Predictions of a model fitted to DFT for known or invented materials

Compound & Symmetry & Method & Cell volume per atom [Å³ per atom] \\
\hline
KCdAlSb$_{2}$ & Pnma & ML-HSE06+D3 & 28.6 \\
Sr$_{3}$Ca$_{17}$Al$_{3}$Pt$_{9}$Au$_{2}$ & C2 & ML-r²SCAN & 27.0 \\